Estimates only: a machine-learned model predicted what each named method would give, and no value below is a calculation or measurement. Some random noise has been added.

We report the estimated HSE06 hybrid DFT binding energy (positive if they attract) (between neutral defects) for a vacancy–lithium defect pair (V_O–Li_i) in α-SnO (P4/nmm) as about 0.4 eV.
With the estimated HSE06 hybrid DFT functional, the binding energy E_b (positive = bound) for neutral defects for the P(Y)–Vac(O) pair in cubic Y2O3 works out to 1.60 eV.
For reference, the estimated HSE06 hybrid DFT binding energy (positive if they attract) (between neutral defects) for the F_i–Ca_La center in rhombohedral perovskite LAO is 1.2 eV.
The entry for a Te–Nb defect pair (Te_O–Nb_i) in ZnO (zinc oxide) records the estimated HSE06 hybrid DFT binding energy E_b (positive = bound) for neutral defects as about -0.02 eV.
The estimated HSE06 hybrid DFT data give the complex binding energy (positive = bound) for neutral pair from neutral constituents for the H–Ru complex (H_i–Ru_i) in θ-alumina (C2/m, No. 12) as 2.0 eV.
